A fitted model's guesses (not simulated directly)

When CdTeGeAsP (space group P1) (at 300 K) is calculated with ML-r2SCAN meta-GGA, the C_V is 1.49 MJ/(m³ K). When K3LaBi2Se6 (space group C2/m) is calculated with ML-r2SCAN+rVV10 and r2SCAN, the band center of the strongest IR absorption is 95 1/cm. We ran ML-r2SCAN meta-GGA on MgHgGe2P4 (space group I-4) and found that its effective g_33 along the optimum direction is 9 mV m/N. When Rb2PdZn2 (space group Immm) is calculated with ML-r2SCAN+rVV10, the arithmetic mean of the phonon frequencies is 93 1/cm. When LaY3Pt4 (space group P4/mmm) is calculated with ML-r2SCAN meta-GGA, the interband part of Im ε(ω) at a photon energy of 1.5 eV is 9.6. We ran ML-r2SCAN+rVV10 on copper germanide (100) (Pmmn) with a Ba3P2O8 (0001) (R-3m) overlayer and found that its shortest interatomic distance across the interface is 2.44 Å. When CdS0.4375Se0.4375Te0.125/GaAs0.1875Sb0.8125 on InAs(110) is calculated with ML-HSE06 with spin–orbit coupling, the estimated E_g(CdS0.4375Se0.4375Te0.125) is 1.41 eV. When Zn18Cu10Ni2Ag3Ir27 (space group P4/mmm) is calculated with ML-r2SCAN meta-GGA, the Fermi-level DOS including spin-orbit effects is 0.611 per eV per atom. When K2NaI3 (space group Immm) is calculated with ML-r2SCAN with spin–orbit coupling, the spin-orbit-induced spin splitting in the valence band is 0.00 meV. We ran ML-r2SCAN meta-GGA on La2Ge4GaAs3 (space group P-4m2) and found that its rms Fermi velocity ⟨v_F²⟩^(1/2) is 7.35 ×10⁵ m/s. We ran ML-r2SCAN+U on Ba6TaCr2Sb3Se18 (space group R3m) and found that its vibrational free energy at 100 K is 14.2 meV per atom. When AgMg(SO4)F (space group C2/c) is calculated with ML-r2SCAN meta-GGA, the average LO phonon energy is 43.8 meV.